Neural-network predictions for known or invented materials:

an ML model of a dielectric-dependent hybrid + SOC predicts that β-Ga2O3/β-Al1.5Ga0.5O3 on β-Al1.25In0.5Ga0.25O3(010) (remark: this method failed a lab check) has a band offset CBM(β-Al₁.₅Ga₀.₅O₃) − CBM(β-Ga₂O₃) of 1.45 eV.
an ML model of a dielectric-dependent hybrid + SOC predicts that the β-Al₀.₇₅In₀.₅Ga₀.₇₅O₃/β-(Al₀.₆₂₅Ga₀.₃₇₅)₂O₃ heterojunction grown on β-Ga₂O₃(001) (remark: this method failed a lab check) has a band offset CBM(β-Al₁.₂₅Ga₀.₇₅O₃) − CBM(β-Al₀.₇₅In₀.₅Ga₀.₇₅O₃) of 1.03 eV.
an ML model of a dielectric-dependent hybrid + SOC predicts that the CaSn₀.₅Ti₀.₅O₃/LaScO₃ heterojunction grown on BaTiO₃(001) (remark: this method failed a lab check) has a band offset CBM(LaScO₃) − CBM(CaSn₀.₅Ti₀.₅O₃) of 1.60 eV.
an ML model of a dielectric-dependent hybrid + SOC gives AgNbO3/Ba0.5Ca0.5SnO3 on KTaO3(001) (remark: this method failed a lab check) a band offset CBM(Ba₀.₅Ca₀.₅SnO₃) − CBM(AgNbO₃) of 0.63 eV.